Calculated results with some random noise added

approximate hybrid DFT (HSE06) predicts that the (V$_{O}$–Ga$_{Al}$) defect complex in alpha-Al$_2$O$_3$ has a (0/1−) thermodynamic transition level above the valence band edge of 7.79 eV.
approximate hybrid DFT (HSE06) predicts that Zr on Si's site next to interstitial O in alpha-quartz SiO2 (P3221) has a (1+/0) thermodynamic transition level above the valence band edge of 1.21 eV.